amorphous As–Sb–Se (32 at.% As, 13 at.% Sb and 55 at.% Se) by ML-HSE06 hybrid DFT (remark: a learned potential made the glass) → estimated gap without tail states 2.0 eV
amorphous As–Sb–Te (26 at.% As, 27 at.% Sb and 47 at.% Te) by ML-r2SCAN+D3 (remark: a learned potential made the glass) → estimated gap without tail states 1.0 eV
amorphous As–Se–S (16 at.% As, 7 at.% Se and 77 at.% S) by ML-HSE06 hybrid DFT (remark: a learned potential made the glass) → estimated gap without tail states 2.9 eV
amorphous Si-Al-O-N (cation ratio Si:Al = 66:34, N/(N+O) = 0.18) by ML-HSE06 hybrid DFT (remark: a learned potential made the glass) → estimated electronic gap counting tail states 4.9 eV
amorphous Ge–As–Sb–Se–S (7 at.% Ge, 50 at.% As, 6 at.% Sb, 6 at.% Se and 31 at.% S) by ML-r2SCAN+D3 (remark: a learned potential made the glass) → estimated gap without tail states 1.6 eV
amorphous Ta0.51Si0.43Sc0.06Ox by ML-r2SCAN meta-GGA (remark: a learned potential made the glass) → estimated electronic gap counting tail states 3.9 eV
amorphous Ge–Se (35 at.% Ge and 65 at.% Se) by ML-HSE06 hybrid DFT (remark: a learned potential made the glass) → estimated gap without tail states 2.1 eV
amorphous Si-La-Y-Ti-O-N (cation ratio Si:La:Y:Ti = 47:33:16:4, N/(N+O) = 0.31) by ML-HSE06 hybrid DFT (remark: a learned potential made the glass) → estimated electronic gap counting tail states 3.9 eV
amorphous Si69Ta31 oxynitride with 10% N by ML-HSE06 hybrid DFT (remark: a learned potential made the glass) → estimated electronic gap counting tail states 4.0 eV
amorphous Si-Sc-O-N (cation ratio Si:Sc = 77:23, N/(N+O) = 0.32) by ML-r2SCAN meta-GGA (remark: a learned potential made the glass) → estimated electronic gap counting tail states 3.2 eV
amorphous Al0.44Ta0.34Si0.22Ox by ML-r2SCAN meta-GGA (remark: a learned potential made the glass) → estimated electronic gap counting tail states 3.8 eV
amorphous Si-Y-Mg-O-N (cation ratio Si:Y:Mg = 50:28:22, N/(N+O) = 0.25) by ML-r2SCAN meta-GGA (remark: a learned potential made the glass) → estimated electronic gap counting tail states 3.6 eV
amorphous Ge–Sb–S (19 at.% Ge, 17 at.% Sb and 64 at.% S) by ML-HSE06 hybrid DFT (remark: a learned potential made the glass) → estimated gap without tail states 2.9 eV
amorphous Si0.4Mg0.31Al0.29Ox by ML-HSE06 hybrid DFT (remark: a learned potential made the glass) → estimated electronic gap counting tail states 5.4 eV
amorphous Sc–Sb–Te (3 at.% Sc, 13 at.% Sb and 84 at.% Te) by ML-HSE06 hybrid DFT (remark: a learned potential made the glass) → estimated gap without tail states 1.1 eV
amorphous Al-Y-O-N (cation ratio Al:Y = 91:9, N/(N+O) = 0.14) by ML-HSE06 hybrid DFT (remark: a learned potential made the glass) → estimated electronic gap counting tail states 4.3 eV
amorphous Ge43Sb20S37 by ML-HSE06 hybrid DFT (remark: a learned potential made the glass) → estimated gap without tail states 1.6 eV
amorphous As24Sb7Te46Se23 by ML-HSE06 hybrid DFT (remark: a learned potential made the glass) → estimated gap without tail states 1.5 eV
amorphous Te0.51Ti0.39La0.1Ox by ML-HSE06 hybrid DFT (remark: a learned potential made the glass) → estimated electronic gap counting tail states 3.6 eV
amorphous Si48Y38Al14 oxynitride with 20% N by ML-r2SCAN meta-GGA (remark: a learned potential made the glass) → estimated electronic gap counting tail states 3.7 eV
amorphous Si-Y-Al-O-N (cation ratio Si:Y:Al = 64:21:15, N/(N+O) = 0.21) by ML-r2SCAN meta-GGA (remark: a learned potential made the glass) → estimated electronic gap counting tail states 3.8 eV
amorphous SiScYOx (Si:Sc:Y = 77:11:12) by ML-HSE06 hybrid DFT (remark: a learned potential made the glass) → estimated electronic gap counting tail states 5.9 eV
amorphous As35Se65 by ML-r2SCAN+D3 (remark: a learned potential made the glass) → estimated gap without tail states 1.7 eV
amorphous Si64Ti21Al15 oxynitride with 24% N by ML-r2SCAN meta-GGA (remark: a learned potential made the glass) → estimated electronic gap counting tail states 2.1 eV